Surrogate-model predictions for possibly hypothetical materials (not calculations)

ML-RPBE run on Co18Ni8Sn (space group Im-3m), (110) surface finished: E_ads(H) from RPBE = -0.5 eV
ML-BEEF-vdW, on RPBE's structures run on SrNiSn₃ (space group I4mm), (100) surface finished: ΔE_ads of H* (DFT, BEEF-vdW) = 0.0 eV
ML-r2SCAN run on La₉Ga₁₈Co₃CuNi (space group P4/mmm), (110) surface finished: H adsorption energy (r2SCAN) = -0.7 eV
ML-RPBE run on TaMoS₃ (space group P6₃/m), (303̄1) surface finished: ΔE_CO* (RPBE) = -1.1 eV
ML-RPBE run on K₃TaTe₃S (space group R3m), (022̄1) surface finished: ΔE_CO* (RPBE) = -0.2 eV
ML-RPBE run on Pd₃Ge₂ (space group Cmcm), (111) surface finished: E_ads(N) from RPBE = 1.5 eV
ML-RPBE run on Ag₂HgGeS₂Se₂ (space group C2), (100) surface finished: ΔE_CH₃* (RPBE) = 1.6 eV
an ML model of the study of adsorption in HSE06+D4 (starting from r²SCAN's structures) run on YWB₄ (space group Pbam), (100) surface finished: ΔE_ads of O (HSE06-D4) = -2.4 eV
an ML model of the study of adsorption in HSE06+D4 (starting from r²SCAN's structures) run on MgIn₂SnP₄ (space group I4̄), (100) surface finished: ΔE_ads of O (HSE06-D4) = -0.6 eV
ML-r2SCAN run on Co₂Pt₇ (space group P3̄1m), (0001) surface finished: H adsorption energy (r2SCAN) = -0.3 eV
ML-RPBE run on InGa₃Sb₄ (space group Pmn2₁), (230) surface finished: E_ads(N) from RPBE = 1.6 eV
an ML model of the study of adsorption in HSE06 (starting from r²SCAN's structures) run on Ba₆Mo₃O₁₄ (space group P3), (101̄2) surface finished: energy of adsorption of OH from the Heyd–Scuseria–Ernzerhof (HSE06) functional = -1.1 eV
ML-RPBE run on Sc3Fe2Si4 (space group C2/m), (22-1) surface finished: E_ads(O) from RPBE = -1.9 eV
ML-RPBE run on Sc₃Al₈Ag₃GeRh (space group Fm3̄m), (110) surface finished: ΔE_CO* (RPBE) = -1.4 eV
ML-RPBE run on CoRuPd (space group R3̄m), (101̄7) surface finished: ΔE_OH* (RPBE) = 0.1 eV
ML-r2SCAN run on LiFe₂Pt (space group F4̄3m), (100) surface finished: F adsorption energy (r2SCAN) = -1.9 eV